Formula & Symmetry & System & Theory & Work function Φ [eV] \\
\hline
NaBi3S4(110) slab & Pm-3m & - & ML-r2SCAN & 3.99 \\
Ge2Bi5(01-1) slab & P-1 & - & ML-r2SCAN+rVV10 & 4.08 \\
Zr7Sc2As9(11-3) slab & C2/m & - & ML-r2SCAN & 3.83 \\
manganese distannide(118) slab & I41/amd & - & ML-r2SCAN & 4.21 \\
Sn6PdCu(0001) slab & P-31c & - & ML-r2SCAN & 4.30 \\
ScHf2Sn(111) slab & Cmcm & - & ML-r2SCAN & 3.88 \\
CoBGe & Pnma & (210) surface & ML-r2SCAN & 4.85 \\
Th5NSb3 & P63/mcm & (11-22) surface & ML-r2SCAN & 3.24 \\
TaMo2Cr & F-43m & (110) surface & ML-r2SCAN & 4.58 \\
Mn4FeSi12O(10-10) slab & P-3m1 & - & ML-r2SCAN & 4.59 \\
Y2FeRhGa4(015) slab & Amm2 & - & ML-r2SCAN & 3.78 \\
Hf7SnO(100) slab & Pnnm & - & ML-r2SCAN & 4.05 \\